Surrogate-model predictions

Compound, Symmetry, System, Method, Result
CaF2, Fm-3m, "vacancy-mediated Y_Ca (V_Ca partner) with charge -1, fluorite-type", ML-predicted r2SCAN, migration barrier 2.64 eV
In2O3, Ia-3, "H migration by the interstitial mechanism, bixbyite, charge -1", estimated r2SCAN, kinetic barrier to long-range diffusion 1.43 eV
zinc-blende GaSb, -, Zr interstitial in the +1 charge state, ML-HSE06, kinetic barrier to long-range diffusion 1.68 eV
SiC, -, "Ta substituting C and migrating via a C vacancy in the +2 charge state, 4H", ML-predicted r2SCAN, hopping barrier for long-range diffusion 5.41 eV
Y2O3, -, "Cu_i with charge +2, bixbyite", surrogate r2SCAN, activation energy for migration 0.88 eV
Si3N4, P63/m, "B migration by the interstitial mechanism, β-phase, charge +3", estimated r2SCAN, diffusion barrier 0.6 eV
silicon, -, Hf in interstitial configuration in charge state +2, ML-estimated r2SCAN, migration barrier 1.99 eV